# Values estimated by a neural network for possibly hypothetical materials

With ML-r2SCAN, we obtain for TiCuPt14Rh6 (Cmmm, No. 65) a shear modulus G of 102 GPa. Calculations on CaMg2SnSe4 (I4/mmm, No. 139) with ML-r2SCAN yield a shear modulus G of 35.2 GPa. With ML-r2SCAN, we obtain for Ba4Mg20GaGe7 (Fdd2, No. 43) a shear modulus G of 30.3 GPa. With ML-r2SCAN+U, we obtain for Y3Ti3Au4IO12 (P222, No. 16) a shear modulus G of 36.2 GPa. Calculations on TiMn21CdCu7Ge7Au35 (P4/mmm) with ML-r2SCAN yield a shear modulus G of 27.3 GPa. Calculations on Mn6Sn2PbO18 (P-31m, No. 162) with ML-r2SCAN+rVV10 yield a shear modulus G of 91 GPa. With ML-r2SCAN, we obtain for Ca2Au7Zn2 (C2/m, No. 12) a shear modulus G of 21.2 GPa. Calculations on Mg2ZnSi2 (P4/mbm, No. 127) with ML-r2SCAN yield a shear modulus G of 30.2 GPa. Calculations on AlZn9SiHg3S13 (P-1) with ML-r2SCAN+rVV10 yield a shear modulus G of 23.4 GPa. With ML-r2SCAN, we obtain for Pr4P4RuPt3 (P4/nmm, No. 129) a shear modulus G of 57 GPa. Calculations on Ce2RhAu (P4/mmm) with ML-r2SCAN yield a shear modulus G of 20.0 GPa. With ML-r2SCAN+U, we obtain for MgTi2O2(SbO4)2 (P63mc) a shear modulus G of 67 GPa.